Machine-learning estimates, not calculations

| formula | space group | system | theory | remark | result |
|---|---|---|---|---|---|
| monoclinic Ga2O3 | - | F on O's site next to interstitial Cl | ML-predicted HSE06 | shallow levels aren't counted | ε(+1/0) − E_V 2.66 eV |
| θ-Al2O3 | - | nearest-neighbour pair of Zr at a site normally held by Al and Si on the Al sublattice | ML-estimated HSE06 | shallow levels aren't counted | transition level for 0/-1 relative to the VBM 6.17 eV |
| zinc-blende GaAs | F-43m | complex of an As atom occupying a Ga site and substitutional In on the Ga sublattice | ML-estimated HSE06 | shallow levels aren't counted | transition level above valence band (+1/0) 0.81 eV |
| anatase TiO2 | - | Ga on Ti's site next to Mn on Ti's site | ML-predicted HSE06 | shallow levels aren't counted | +3/+2 thermodynamic level (from VBM) 0.43 eV |
| 2H-WS2 | P63/mmc | Mg on W's site next to P on S's site | ML-predicted HSE06 | shallow levels aren't counted | -2/-3 level relative to the VBM 1.36 eV |
| α-GaN | - | substitutional Te on the N site with B at a site normally held by Ga as its nearest neighbour | estimated HSE06 | shallow levels aren't counted | E(+2/+1) − E_VBM 0.35 eV |
| bulk hexagonal BN | - | Mn_B-Sb_B complex | ML-HSE06 | shallow levels aren't counted | transition level above valence band (+1/0) 3 eV |
| InGaZnO4 | P2/m | nearest-neighbour pair of interstitial H and the Sr_Ga substitutional defect, an ordered alloy | estimated HSE06 | shallow levels aren't counted | transition level above valence band (+2/+1) 0.12 eV |
| wurtzite AlN | - | complex of zirconium on the aluminum site and a carbon interstitial | ML-estimated HSE06 | shallow levels aren't counted | ε(+1/0) referenced to the valence band edge 2.8 eV |
| 2H-WSe2 | P63/mmc | S_Se-Si_W complex | ML-predicted HSE06 | shallow levels aren't counted | -1/-2 level relative to the VBM 0.78 eV |
| bixbyite In2O3 | - | one Hf atom in place of a host In atom in the first coordination shell of substitutional Fe on the In site | surrogate HSE06 | shallow levels aren't counted | +2/+1 level relative to the VBM 0.24 eV |
| hexagonal La2O3 | - | nearest-neighbor pair of Mn in place of one La atom and an Al atom occupying a La site | ML-estimated HSE06 | shallow levels aren't counted | -1/-2 ionization level above the VBM 3.94 eV |
| α-quartz SiO2 | - | nearest-neighbour configuration of one C atom in an interstitial position and a single Sn atom replacing Si | surrogate HSE06 | shallow levels aren't counted | +2/+1 charge-state transition energy above the VBM 2.08 eV |
| germanium | - | Mo on Ge's site next to Pt on Ge's site | ML-predicted HSE06 | shallow levels aren't counted | transition level above valence band (+2/+1) 0.05 eV |
| monoclinic HfO2 | - | single Cu interstitial immediately neighbouring F at a site normally held by O | ML-HSE06 | shallow levels aren't counted | transition level above valence band (+3/+2) 2.07 eV |
| β-Si3N4 | - | Sr_Si substitutional defect as a nearest neighbour of La substituting for Si | surrogate HSE06 | shallow levels aren't counted | transition level above valence band (-1/-2) 2.36 eV |